Approximate values: calculated results with some random noise added.

[approximate DFT-r2SCAN] The association energy (positive = bound) for Ga(Hf)⁰ + Si(Hf)¹⁺ → (Ga(Hf)–Si(Hf))¹⁺ for a Ga atom occupying a Hf lattice site next to a Si atom occupying a Hf lattice site in HfO₄Zr (Pc, No. 7, ordered alloy structure) (remark: the host may rearrange around Ga_Hf–Si_Hf(+1)) is about 0.47 eV.
Applied to a La atom occupying a Hf lattice site next to the H interstitial in m-HfO₂ (remark: the host may rearrange around La_Hf–H_i(+2); the host may rearrange around La_Hf(+1)), approximate DFT-HSE06 gives the association energy (positive = bound) for La(Hf)¹⁺ + Hᵢ¹⁺ → (La(Hf)–Hᵢ)²⁺ as 0.20 eV.
For Ga on Al's site next to a vacancy of N in wurtzite AlN (P63mc), the approximate PBE0 association energy (positive = bound) for Ga(Al)⁰ + V(N)²⁺ → (Ga(Al)–V(N))²⁺ is 0.16 eV.
Approximate PBE0 puts the association energy (positive = bound) for Ag(Zn)¹⁻ + Znᵢ²⁺ → (Ag(Zn)–Znᵢ)¹⁺ for an Ag atom occupying a Zn lattice site next to a native Zn interstitial in OZn at about 2.1 eV.
